Values estimated by a neural network

## intermetallic La3Pt4In7(001) surface [No. 12]
ML-r2SCAN meta-GGA results
hydrogen adsorption energy calculated with the r²SCAN functional: -0.4 eV

## rubidium actinium tungsten oxide (RbAcW2O8) [No. 12]
ML-r2SCAN meta-GGA results
m_e*: 4 mₑ

## amorphous In22.7Li18.2Nb4.5O54.5
ML-r2SCAN meta-GGA results
remark: a learned potential made the glass
ε(0): 16

## C4H13Na5O16Sb2 [No. 15]
ML-r2SCAN+rVV10 results
m_e*: 2.0 mₑ

## Mn9As3S2N [R-3m]
ML-DFT (PBEsol) results
ρ(300 K): 149 μΩ-cm

## I-42d AgInSe2(101) with a P3121 Te(10-10) overlayer
ML-r2SCAN+rVV10 with HSE06 band edges results
VBM of the film relative to the substrate: 0.7 eV

## Ba3Sr2Zn5Si5 [P-1]
ML-r2SCAN meta-GGA results
predicted band-gap energy: 0.0 eV

## Mn2TiF8 [C2/m]
ML-r2SCAN+U+rVV10 results
m_h: 11 mₑ